Estimates for ideal, clean interfaces

Task: estimate the ML-estimated r2SCAN+rVV10 result for Pt(001) on top of AlN(11−20) (remark: this method failed its lab check).
Answer: ideal work of separation 2.77 J/m^2

Task: estimate the ML-estimated r2SCAN+rVV10 result for Pnma CoB(210) grown on Fm-3m CaF2(110) (remark: this method failed a lab check: work of separation).
Answer: ideal work of separation 0.65 J/m^2

Q: What does ML-estimated r2SCAN+rVV10 give for Al(001) on top of β-silicon nitride-type Si3N4(0001) (remark: this method failed its lab check)?
A: The ideal work of separation is 1.62 J/m^2.

Task: estimate the ML-estimated r2SCAN+rVV10 result for P6_3/mmc Zr(0001) grown on R-3m Bi2Te3(0001) (remark: this method failed a lab check: work of separation).
Answer: ideal work of separation 1.95 J/m^2

Task: estimate the ML-estimated r2SCAN+rVV10 result for P63/mmc Hf(0001) on Pnma PtSi(100).
Answer: ideal work of separation 4.19 J/m^2

Q: What does ML-estimated r2SCAN+rVV10 give for P6_3/mmc Ti(0001) grown on Pnma YF3(010) (remark: this method failed a lab check: work of separation)?
A: The ideal work of separation is 0.97 J/m^2.

Q: What does ML-estimated r2SCAN+rVV10 give for Fm-3m Co2FeAl(111) grown on I4/mmm Sr4P2O(110) (remark: this method failed a lab check: work of separation)?
A: The ideal work of separation is 1.38 J/m^2.

Q: What does ML-estimated r2SCAN+rVV10 give for Ga(010) on top of NbO(110) (remark: this method has passed no lab check, and failed one on pairs that react)?
A: The ideal work of separation is 2.54 J/m^2.

Task: estimate the ML-estimated r2SCAN+rVV10 result for Fm-3m Au(100) grown on F-43m CuI(110) (remark: this method failed a lab check: work of separation).
Answer: ideal work of separation 0.92 J/m^2

Q: What does ML-estimated r2SCAN+rVV10 give for I4/mmm VNi3(001) on P21/m Ir4Si5(001)?
A: The ideal work of separation is 4.5 J/m^2.

Q: What does ML-estimated r2SCAN+rVV10 give for I4/mmm MoSi2(101) grown on R-3m PtCoO2(01-12)?
A: The ideal work of separation is 2.76 J/m^2.

Q: What does ML-estimated r2SCAN+rVV10 give for Pm-3m ScAl3(111) grown on Fm-3m ThP(100)?
A: The ideal work of separation is 1.53 J/m^2.

Task: estimate the ML-estimated r2SCAN+rVV10 result for P-3m1 Co2AlSi2(0001) grown on Pm-3m AuZn(111).
Answer: ideal work of separation 2.28 J/m^2

Task: estimate the ML-estimated r2SCAN+rVV10 result for Fm-3m Pt(110) on R-3m NaYS2(10-14) (remark: this method failed a lab check: work of separation).
Answer: ideal work of separation 2.06 J/m^2

Task: estimate the ML-estimated r2SCAN+rVV10 result for P4/nmm ZrSiS(001) on Pm-3m YAg(100).
Answer: ideal work of separation 2.53 J/m^2

Q: What does ML-estimated r2SCAN+rVV10 give for Fm-3m HfN(100) on P4/mmm K2PdCl4(001) (remark: this method failed a lab check: work of separation)?
A: The ideal work of separation is 1.43 J/m^2.

Q: What does ML-estimated r2SCAN+rVV10 give for Pmn2_1 WTe2(001) grown on P4_2/mnm GeO2(100) (remark: this method failed a lab check: work of separation)?
A: The ideal work of separation is 0.27 J/m^2.

Task: estimate the ML-estimated r2SCAN+rVV10 result for P6_3mc MoN(10-11) grown on Cmcm HfTe5(021).
Answer: ideal work of separation 1.36 J/m^2

Q: What does ML-estimated r2SCAN+rVV10 give for Fm-3m Au(100) grown on P4/nmm BaHfN2(001) (remark: this method failed a lab check: work of separation)?
A: The ideal work of separation is 1.13 J/m^2.

Q: What does ML-estimated r2SCAN+rVV10 give for Pmn2_1 Ag3PSe4(010) grown on Pmn2_1 AgCd2GaS4(010)?
A: The ideal work of separation is 0.71 J/m^2.

Q: What does ML-estimated r2SCAN+rVV10 give for Fm-3m Co2FeAl(110) on Pnma CaZrO3(010) (remark: this method failed a lab check: work of separation)?
A: The ideal work of separation is 1.31 J/m^2.

Q: What does ML-estimated r2SCAN+rVV10 give for P42/nmc ZrO2(001) on P2/c ScNbO4(110)?
A: The ideal work of separation is 1.44 J/m^2.

Task: estimate the ML-estimated r2SCAN+rVV10 result for Cmcm Pd3Te2(010) grown on Immm LiC(011) (remark: this method failed a lab check: work of separation).
Answer: ideal work of separation 0.94 J/m^2

Q: What does ML-estimated r2SCAN+rVV10 give for Pm-3m YPd3(110) grown on R-3m RbTbS2(10-14) (remark: this method failed a lab check: work of separation)?
A: The ideal work of separation is 1.49 J/m^2.

Q: What does ML-estimated r2SCAN+rVV10 give for Cmcm Hf3AlN(010) grown on P-43m Cu3NbS4(110) (remark: this method failed a lab check: work of separation)?
A: The ideal work of separation is 3.09 J/m^2.

Task: estimate the ML-estimated r2SCAN+rVV10 result for Pmmn RuB2(100) on P4/nmm LaCuOS(101) (remark: this method failed a lab check: work of separation).
Answer: ideal work of separation 1.99 J/m^2

Q: What does ML-estimated r2SCAN+rVV10 give for Fm-3m Rh2P(110) grown on P2_1/c Sr2B2O5(001) (remark: this method failed a lab check: work of separation)?
A: The ideal work of separation is 1.06 J/m^2.

Task: estimate the ML-estimated r2SCAN+rVV10 result for I4/m Ti5Se4(110) grown on Pnma Ca2GeO4(100) (remark: this method failed a lab check: work of separation).
Answer: ideal work of separation 0.97 J/m^2

Q: What does ML-estimated r2SCAN+rVV10 give for Ia-3 Ho2O3(100) grown on P6_3mc GaN(11-20)?
A: The ideal work of separation is 1.29 J/m^2.

Task: estimate the ML-estimated r2SCAN+rVV10 result for P6_3/mmc Tc(10-10) grown on 4H SiC(10-10) (remark: this method failed a lab check: work of separation).
Answer: ideal work of separation 3.7 J/m^2

Task: estimate the ML-estimated r2SCAN+rVV10 result for Pm-3m AuZn(111) grown on P-31c Ti6O(0001).
Answer: ideal work of separation 3.56 J/m^2

Q: What does ML-estimated r2SCAN+rVV10 give for Pb(111) on top of BaF2(110) (remark: this method failed a lab check: a work of adhesion's change between two substrates)?
A: The ideal work of separation is 0.28 J/m^2.